{"compound": "Rb2CoSe2", "space_group": "P1", "method": "ML-r²SCAN+rVV10", "widest phonon gap [cm-1]": 25}